Estimated by a model fitted to DFT

[estimated r2SCAN+rVV10] MgGeP₂(001) [I-42d] deposited on NaTmS₂(10-14) [R-3m]: work of separation = 0.9 J/m²
[estimated r2SCAN+rVV10] P63/mmc Ti2GaC(0001) on I4/mmm Pt2Si(100): work of separation = 4.7 J/m²
[estimated r2SCAN+rVV10] Ta₆S(001) [C2/c] deposited on Au(110) [Fm-3m]: work of separation = 4.5 J/m²
[estimated r2SCAN+rVV10] Sc₂C(01-11) [P-3m1] deposited on Ar(100) [Fm-3m] (remark: this method failed a lab check: work of separation): work of separation = 0.2 J/m²
[estimated r2SCAN+rVV10] CuAl(10-1) [C2/m] deposited on Ca(100) [Fm-3m]: work of separation = 2.2 J/m²
[estimated r2SCAN+rVV10] LaSn₃(111) [Pm-3m] deposited on Mg₃Sb₂(0001) [P-3m1] (remark: this method failed a lab check: work of separation): work of separation = 0.9 J/m²
[estimated r2SCAN+rVV10] HfZrO₄(001) [P-1] [baddeleyite (001)] deposited on RbLuO₂(10-14) [R-3m]: work of separation = 1 J/m²
[estimated r2SCAN+rVV10] Im-3m Ir3Ge7(100) on Fm-3m ErAs(100): work of separation = 1.5 J/m²
[estimated r2SCAN+rVV10] P63/mmc ScTe(10-10) on C2/m Ni3Sn4(20-1): work of separation = 1.2 J/m²
[estimated r2SCAN+rVV10] Mg₃P₂(110) [Ia-3] deposited on CdS(110) [F-43m]: work of separation = 1.6 J/m²
[estimated r2SCAN+rVV10] CuAu(001) [P4/mmm] deposited on PaAs₂(001) [P4/nmm]: work of separation = 2.7 J/m²
[estimated r2SCAN+rVV10] Cu₂SiS₃(010) [Cc] deposited on InP(110) [F-43m]: work of separation = 0.6 J/m²
[estimated r2SCAN+rVV10] NbGa₃(112) [I4/mmm] deposited on TaRu(110) [P4/mmm]: work of separation = 4.2 J/m²
[estimated r2SCAN+rVV10] Bi(0001) on top of corundum-structured Al₂O₃(11−20) (remark: this method failed a lab check: a work of adhesion's change between two substrates): work of separation = 0.4 J/m²
[estimated r2SCAN+rVV10] Cu₃NbS₄(100) [P-43m] deposited on Si₃Ge(110) [P-4m2] [diamond structure (100)]: work of separation = 1.2 J/m²
[estimated r2SCAN+rVV10] MgTi₂O₅(001) [Cmcm] deposited on Ca₂Sn(100) [Pnma]: work of separation = 1.3 J/m²
[estimated r2SCAN+rVV10] R-3m PtCoO2(0001) on I4/mmm SrO2(001) (remark: this method failed a lab check: work of separation): work of separation = 2.9 J/m²
[estimated r2SCAN+rVV10] Cu₂HgGeS₄(110) [I-42m] deposited on K₂Se(110) [Fm-3m]: work of separation = 0.8 J/m²
[estimated r2SCAN+rVV10] W(110) on top of BaO-terminated BaZrO₃(001) (remark: this method failed a lab check: a work of adhesion's change between two substrates): work of separation = 1 J/m²
[estimated r2SCAN+rVV10] MoTe₂(001) [P2₁/m] deposited on ZnSiO₃(110) [C2/c] (remark: this method failed a lab check: work of separation): work of separation = 0.4 J/m²
[estimated r2SCAN+rVV10] Fd-3m ScNi2(100) on I41/a CaZnF4(001) (remark: this method failed a lab check: work of separation): work of separation = 1.8 J/m²
[estimated r2SCAN+rVV10] Fdd2 Y3Ge5(010) on P4/mbm Nb3B2(111): work of separation = 3.1 J/m²
[estimated r2SCAN+rVV10] Zr₂Ni(101) [I4/mcm] deposited on Mg(0001) [P6₃/mmc]: work of separation = 2 J/m²
[estimated r2SCAN+rVV10] NiS(11-20) [R3m] deposited on LaNi₂(110) [Fd-3m]: work of separation = 3.2 J/m²
[estimated r2SCAN+rVV10] PdSi(101) [Pnma] deposited on Y₂C₃(100) [I-43d]: work of separation = 2 J/m²
[estimated r2SCAN+rVV10] Pb(100) [Fm-3m] deposited on ZnCO₃(10-14) [R-3c] (remark: this method failed a lab check: work of separation): work of separation = 0.4 J/m²
[estimated r2SCAN+rVV10] V₃Sb(100) [Pm-3n] deposited on Zr₃Te(100) [I-4]: work of separation = 3.2 J/m²
[estimated r2SCAN+rVV10] P4132 Mo3Al2C(100) on P4/nmm BaHI(001) (remark: this method failed a lab check: work of separation): work of separation = 0.6 J/m²
[estimated r2SCAN+rVV10] RuB₂(100) [Pmmn] deposited on BaAg₅(10-10) [P6/mmm]: work of separation = 2.3 J/m²
[estimated r2SCAN+rVV10] LuRh₂(110) [Fd-3m] deposited on Pd₄S(001) [P-42₁c]: work of separation = 3.9 J/m²
[estimated r2SCAN+rVV10] In(110) [I4/mmm] deposited on MgO(100) [Fm-3m] (remark: this method failed a lab check: work of separation): work of separation = 0.4 J/m²
[estimated r2SCAN+rVV10] Fm-3m Pd(110) on P4/nmm LaCuOSe(101) (remark: this method failed a lab check: work of separation): work of separation = 1.9 J/m²